{"compound": "IrSc2Cu3O6", "space_group": "C2/m", "method": "ML-r2SCAN+U", "estimated energy band gap [eV]": 1.90}